Approximate values from a learned model for possibly hypothetical materials

melt-quenched amorphous ZnO-Ga2O3-In2O3-Ta2O5 (17 mol% Ga2O3, 10.2 mol% In2O3 and 8.8 mol% Ta2O5, balance ZnO) by ML-r²SCAN+rVV10 (remark: a learned potential made the glass) → density 6.23 g/cm³
melt-quenched amorphous Ga2O3-GeO2-ZnO (32.5 mol% Ga2O3 and 31.8 mol% ZnO, balance GeO2) by ML-r²SCAN+rVV10 (remark: a learned potential made the glass) → density 5.00 g/cm³